formula & symmetry & system & method & remark & result \\
\hline
Mn2MoO6 & Cm & - & ML-r2SCAN+U & - & bulk modulus 72 GPa \\
P213 PtAl(100) on P21/c La2SiO5(100) & - & - & ML-r2SCAN+rVV10 with HSE06 band edges & this method failed a lab check & electron barrier 2.4 eV \\
TaNb4InFe3Ir2 & R-3m & - & ML-r²SCAN & - & bulk modulus 199 GPa \\
amorphous Si–Mg–O–N (30 at.% Si, 9.5 at.% Mg, 42.3 at.% O and 18.1 at.% N) & - & - & ML-r2SCAN with HSE06's shift & a learned potential made the glass; this method failed a lab check & estimated Tauc gap 5.5 eV \\
AuAl2(111)–InSe monolayer interface & - & - & ML-r2SCAN+rVV10 & - & unrelaxed work of separation 0.5 J/m² \\
Ca3TaZn3Fe9Mo2 & P2/m & - & ML-r²SCAN & - & shear modulus 47 GPa \\
WO3(−101)–Mo(110) interface & - & - & ML-r2SCAN+rVV10 & this method failed a lab check & work of separation 1.7 J/m² \\
CrPt2Cu & P4/mmm & neutral Cr vacancy, Cr-rich & ML-r²SCAN & - & defect formation energy 1.7 eV \\
Ag3TaSe4 & P-43m & - & ML-r2SCAN+rVV10 & without LO-TO splitting & top optical phonon 253 cm⁻¹ \\
IrO2(110)–ZrS2 monolayer interface & - & - & ML-r2SCAN+rVV10 & - & unrelaxed work of separation 0.4 J/m² \\
Hf2ON2 & C2 & - & ML-r²SCAN & - & mean electron mass 0.7 electron masses \\
amorphous Sb43P19Pb38 & - & - & ML-r2SCAN+rVV10 & a learned potential made the glass & formation energy 0.0 eV/atom \\